monoclinic C6H4HgN4S2 in C2/c, Hg-on-N antisite defect (Hg_N) / ML-r²SCAN+rVV10 with HSE06 band edges (remark: further charges may be stable) / charge-state transition level (+/0) referenced to the VBM 1.89 eV
MgGeAsP in Cc, As vacancy / ML-r²SCAN with HSE06 band edges (remark: further charges may be stable) / charge-state transition level (+/0) referenced to the VBM 0.46 eV